Estimates from a network trained on simulations for materials that may not exist

We ran ML-r2SCAN on Y2PtCoSi2 (I4/mmm) and found that its shear modulus is 66 GPa. When HfY₂CaSe₆ (#15) is calculated with ML-r2SCAN, the shear modulus is 24.4 GPa. When Y2ZrZn3B2PtO12 (P-1) is calculated with ML-r2SCAN, the shear modulus is 56 GPa. We ran ML-r2SCAN on Al₂Li₂GeS₆ (#43) and found that its shear modulus is 17.8 GPa. When Rh₂Zn₂ZrTh (#194) is calculated with ML-r2SCAN, the shear modulus is 36.5 GPa. When Al₃NiFe₂ (#47) is calculated with ML-r2SCAN, the shear modulus is 84 GPa. When Rh₂Np (#227) is calculated with ML-r2SCAN, the shear modulus is 60 GPa. We ran ML-r2SCAN on SnIn₆Sc₄MgC₅ (#187) and found that its shear modulus is 38.1 GPa. When Zn₄Au₄Mg₅ (#87) is calculated with ML-r2SCAN, the shear modulus is 22.8 GPa. We ran ML-r2SCAN on Ni₁₆Ti₇Mg₇BaH (#129) and found that its shear modulus is 39.2 GPa. We ran ML-r2SCAN on V₄AsC₂Se (#187) and found that its shear modulus is 118 GPa. When Zn3NaRu2O6 (C2/m) is calculated with ML-r2SCAN, the shear modulus is 55 GPa. We ran ML-r²SCAN+U on ScCoTlF₆ (#12) and found that its shear modulus is 16.8 GPa. We ran ML-r2SCAN on Y4Au5Ge3 (P-6m2) and found that its shear modulus is 45.4 GPa. When Hf4CaRh3 (P4/mmm) is calculated with ML-r2SCAN, the shear modulus is 39.9 GPa. We ran ML-r2SCAN on IrRhC (#62) and found that its shear modulus is 121 GPa. We ran ML-r²SCAN+rVV10 on RuAg₂O₃ (#14) and found that its shear modulus is 28.7 GPa. We ran ML-r²SCAN+U on Al₂NiMg₂GeO₈ (#11) and found that its shear modulus is 108 GPa. We ran ML-r2SCAN on Lu2Hf3Si4 (Pnma) and found that its shear modulus is 79 GPa. We ran ML-r2SCAN on NdIrGe2 (Cmcm) and found that its shear modulus is 40.7 GPa. When DyTbCF₂ (#1) is calculated with ML-r²SCAN+rVV10, the shear modulus is 64 GPa. When CdAu₂SiSeS₃ (#31) is calculated with ML-r2SCAN, the shear modulus is 12.0 GPa. We ran ML-r2SCAN on Nb5Fe3 (R-3m) and found that its shear modulus is 63 GPa. When PbPt₄C₃ (#194) is calculated with ML-r2SCAN, the shear modulus is 48.9 GPa.